Output of a DFT surrogate for real and hypothetical materials (not calculations):

With ML-r2SCAN, we obtain for tetragonal PuMgMn2Te4 (I-4) a shear modulus μ of 11.4 GPa.

Calculations on orthorhombic silicon nitride imide (Si2N3H) (Cmc2_1) with ML-r2SCAN+rVV10 yield a shear modulus μ of 96 GPa.

Calculations on tetragonal lead nickel vanadate (PbNi2V2O8) (I4_1cd) with ML-r2SCAN+U yield a shear modulus μ of 51 GPa.

Calculations on monoclinic Fe2MoO6 (Pm) with ML-r2SCAN+U yield a shear modulus μ of 37.8 GPa.

With ML-r2SCAN+rVV10, we obtain for orthorhombic K7Na6Si2BiP6 (Pnma) a shear modulus μ of 14.3 GPa.

With ML-r2SCAN, we obtain for CaZr11Nb7Al7O51 (Cm) a shear modulus μ of 83 GPa.

Calculations on orthorhombic EuCuPH (Ima2) with ML-r2SCAN+rVV10 yield a shear modulus μ of 51 GPa.

With ML-PBEsol, we obtain for ThCu6Te5As (P21/m) a shear modulus μ of 25.8 GPa.

Calculations on monoclinic VNiRh (C2/c) with ML-r2SCAN yield a shear modulus μ of 90 GPa.

With ML-r2SCAN, we obtain for orthorhombic PdBe2 (Cmmm) a shear modulus μ of 80 GPa.

With ML-r2SCAN, we obtain for rhombohedral Mg9Tl14GeS32 (R3m) a shear modulus μ of 20.5 GPa.

With ML-r2SCAN+rVV10, we obtain for Sr5YTe6 (P-1) a shear modulus μ of 24.8 GPa.